# Surrogate-model predictions for materials that may not exist

Calculations on Ca2In3ZnAl4 (Pbcn) with ML-r²SCAN yield an average interband ε₂ between 800 and 2500 nm of 33.1.
With ML-r²SCAN, we obtain for Li2Co12Ni3Pt12 (#71) a lightness (L*) of 83.9.
Calculations on Te3IrAl3Ge2 (#189) with ML-r²SCAN yield an absorption cross section per unit volume of a small sphere in water from 400 to 700 nm of 8.97 μm²/μm³.
Calculations on VGe2Au6 (P42/mnm) with ML-r2SCAN+U yield an ε2 at 1.5 eV excluding the intraband (Drude) term of 34.2.
Calculations on CoFe2Se2S (#59) (300 K) with ML-r2SCAN+rVV10 yield a κL,c of 2.21 W/(m K).
With ML-r²SCAN, we obtain for KLuGeO4 (#62) an electron effective mass along the c axis of 0.46 m0.
With ML-r²SCAN, we obtain for Sr2Pt6BP (#166) a real part of the dielectric function at 633 nm of -1.5.
With ML-r²SCAN, we obtain for ZrTaAlW5 (Amm2) an ε2 at 5 eV excluding the intraband (Drude) term of 14.8.
Calculations on La4Rh5Cu2 (#10) with ML-r²SCAN yield a longitudinal sound velocity of 3.87 km s⁻¹.
Calculations on TiS2 (R-3m) with ML-r2SCAN+rVV10 yield a phonon band centre of 235 1/cm.
With ML-r²SCAN, we obtain for Ca2LaZn2Pd2 (R-3m) a maximum Drude plasma frequency of 4.23 eV.
Calculations on Sr2TeS (#122) with ML-r2SCAN+rVV10 and r2SCAN yield a maximum longitudinal piezoelectric voltage coefficient of 151 mV m/N.